{"formula": "β-Al₀.₇₅Ga₁.₂₅O₃/β-In₀.₅Ga₁.₅O₃ heterojunction (substrate: β-Ga₂O₃(001))", "xc": "an ML model of a dielectric-dependent hybrid+SOC", "remark": "this method failed a lab check", "VBO (β-Al₀.₇₅Ga₁.₂₅O₃ − β-In₀.₅Ga₁.₅O₃) [eV]": -0.18}
{"formula": "SrHf₀.₅Sn₀.₅O₃/KTaO₃ heterojunction (substrate: BaSnO₃(001))", "xc": "an ML model of a dielectric-dependent hybrid+SOC", "remark": "this method failed a lab check", "VBO (SrHf₀.₅Sn₀.₅O₃ − KTaO₃) [eV]": -0.61}
{"formula": "PbTiO3/Ba0.5Sr0.5HfO3 on NdScO3(001)", "xc": "an ML model of a dielectric-dependent hybrid+SOC", "remark": "this method failed a lab check", "VBO (PbTiO₃ − Ba₀.₅Sr₀.₅HfO₃) [eV]": 1.52}
{"formula": "Sr₀.₅Ca₀.₅Zr₀.₇₅Sn₀.₂₅O₃/YLuO₃ heterojunction (substrate: K₀.₅Ag₀.₅Ta₀.₇₅Sb₀.₂₅O₃(001))", "xc": "an ML model of a dielectric-dependent hybrid+SOC", "remark": "this method failed a lab check", "VBO (Sr₀.₅Ca₀.₅Zr₀.₇₅Sn₀.₂₅O₃ − YLuO₃) [eV]": -1.11}
{"formula": "PbZr₀.₂₅Sn₀.₇₅O₃/KNbO₃ heterojunction (substrate: PrScO₃(001))", "xc": "an ML model of a dielectric-dependent hybrid+SOC", "remark": "this method failed a lab check", "VBO (PbZr₀.₂₅Sn₀.₇₅O₃ − KNbO₃) [eV]": 0.43}
{"formula": "PbHfO₃/PbTiO₃ heterojunction (substrate: AgTa₀.₂₅Nb₀.₇₅O₃(001))", "xc": "an ML model of a dielectric-dependent hybrid+SOC", "remark": "this method failed a lab check", "VBO (PbHfO₃ − PbTiO₃) [eV]": -0.22}
{"formula": "Sr₀.₅Pb₀.₅SnO₃/CaSnO₃ heterojunction (substrate: LaScO₃(001))", "xc": "an ML model of a dielectric-dependent hybrid+SOC", "remark": "this method failed a lab check", "VBO (Sr₀.₅Pb₀.₅SnO₃ − CaSnO₃) [eV]": 1.18}
{"formula": "NaSbO₃/BaTiO₃ heterojunction (substrate: LaScO₃(001))", "xc": "an ML model of a dielectric-dependent hybrid+SOC", "remark": "this method failed a lab check", "VBO (NaSbO₃ − BaTiO₃) [eV]": -0.71}
{"formula": "KTa₀.₅Nb₀.₅O₃/K₀.₅Ag₀.₅NbO₃ heterojunction (substrate: SrZrO₃(001))", "xc": "an ML model of a dielectric-dependent hybrid+SOC", "remark": "this method failed a lab check", "VBO (KTa₀.₅Nb₀.₅O₃ − K₀.₅Ag₀.₅NbO₃) [eV]": -0.19}
{"formula": "β-Al₁.₅In₀.₂₅Ga₀.₂₅O₃/β-Al₀.₂₅In₀.₂₅Ga₁.₅O₃ heterojunction (substrate: β-Ga₂O₃(001))", "xc": "an ML model of a dielectric-dependent hybrid+SOC", "remark": "this method failed a lab check", "VBO (β-Al₁.₅In₀.₂₅Ga₀.₂₅O₃ − β-Al₀.₂₅In₀.₂₅Ga₁.₅O₃) [eV]": -0.30}
{"formula": "β-Al₀.₂₅In₀.₅Ga₁.₂₅O₃/β-In₀.₅Ga₁.₅O₃ heterojunction (substrate: β-Ga₂O₃(001))", "xc": "an ML model of a dielectric-dependent hybrid+SOC", "remark": "this method failed a lab check", "VBO (β-Al₀.₂₅In₀.₅Ga₁.₂₅O₃ − β-In₀.₅Ga₁.₅O₃) [eV]": 0.05}
{"formula": "SrSn0.75Ge0.25O3/CaTiO3 on LaAlO3(001)", "xc": "an ML model of a dielectric-dependent hybrid+SOC", "remark": "this method failed a lab check", "VBO (SrSn₀.₇₅Ge₀.₂₅O₃ − CaTiO₃) [eV]": -0.57}
{"formula": "SrHfO₃/CaZr₀.₅Sn₀.₅O₃ heterojunction (substrate: BaTiO₃(001))", "xc": "an ML model of a dielectric-dependent hybrid+SOC", "remark": "this method failed a lab check", "VBO (SrHfO₃ − CaZr₀.₅Sn₀.₅O₃) [eV]": 0.17}
{"formula": "PbTiO₃/SrZr₀.₂₅Sn₀.₇₅O₃ heterojunction (substrate: BaSnO₃(001))", "xc": "an ML model of a dielectric-dependent hybrid+SOC", "remark": "this method failed a lab check", "VBO (PbTiO₃ − SrZr₀.₂₅Sn₀.₇₅O₃) [eV]": 1.57}
{"formula": "BaHf₀.₇₅Sn₀.₂₅O₃/BaTiO₃ heterojunction (substrate: La₀.₅Y₀.₅LuO₃(001))", "xc": "an ML model of a dielectric-dependent hybrid+SOC", "remark": "this method failed a lab check", "VBO (BaHf₀.₇₅Sn₀.₂₅O₃ − BaTiO₃) [eV]": -0.80}
{"formula": "β-Al₀.₇₅Ga₁.₂₅O₃/β-AlIn₀.₅Ga₀.₅O₃ heterojunction (substrate: β-Ga₂O₃(2̄01))", "xc": "an ML model of a dielectric-dependent hybrid+SOC", "remark": "this method failed a lab check", "VBO (β-Al₀.₇₅Ga₁.₂₅O₃ − β-AlIn₀.₅Ga₀.₅O₃) [eV]": -0.35}